Crystal, Space group, Functional, Remark, Result
ScAlN2(100) [Pmc21] [wurtzite (11-20)]/Li2O(111) [Fm-3m] heterojunction, -, ML-r2SCAN+rVV10 with HSE06 band edges, -, valence-band offset (ScAlN2 minus Li2O) 1.90 eV
Os(0001) coating on Ga2O3(010) (β-gallia type), -, ML-r2SCAN+rVV10, this method failed a lab check, interfacial cleavage energy 2.41 J m-2
P4/mmm FePt(001) on P-3m1 Mg3Nb6O11(01-12), -, ML-r2SCAN+rVV10, this method failed a lab check, work of separation (WoS) 2.54 J m-2
"Si–Y–Sr–Ti–O glass (13.9 at.% Si, 9.4 at.% Y, 7.9 at.% Sr, 6.4 at.% Ti and 62.5 at.% O)", -, ML-r²SCAN, a learned potential made the glass, ΔE_f -3.31 eV per atom
orthorhombic MgNaK2H5, "Immm, orthorhombic", ML-r²SCAN, -, effective mass of a hole (m*_h) 1.28 m_e
tetragonal Ni2Zr2Pt, "P4/mbm, tetragonal", ML-r²SCAN, -, plasma frequency ω_p 3.81 eV
monoclinic InBe2RbF8, "C2/m, monoclinic", ML-r²SCAN, -, static dielectric constant 5.09
monoclinic TaKOI4, "C2, monoclinic", ML-r2SCAN+rVV10, -, predicted band gap E_g 1.27 eV